# Machine-learning estimates for possibly hypothetical materials (not simulated directly)

formula & symmetry & method & constringence \\
\hline
LiBCl4 & #121 & ML-r2SCAN shifted to the HSE06 gap & 55.4 \\
Cs3Ga2Cu3Pb3F20 & #149 & ML-r2SCAN shifted to the HSE06 gap & 52.4 \\
N14H11BrO2Se & #4 & ML-r2SCAN+rVV10 shifted to the HSE06 gap & 31.3 \\
Pa2TlInBr8F6 & #87 & ML-r2SCAN+rVV10 shifted to the HSE06 gap & 15.3 \\
CsPdPS4 & #140 & ML-r2SCAN+rVV10 shifted to the HSE06 gap & 14.5 \\
C12H16N6S20Cu & #2 & ML-r2SCAN+rVV10 shifted to the HSE06 gap & 13.9 \\
BaPbSe2 & #141 & ML-r2SCAN+rVV10 shifted to the HSE06 gap & 5.71 \\
Rb3ZnH5 & I4/mcm & ML-r2SCAN shifted to the HSE06 gap & 23.6 \\